Output of a DFT surrogate for known or invented materials (not calculations)

ML-DFT (r2SCAN) run on Sr4O7 in P-1 finished: ε_elec from r2SCAN = 3.20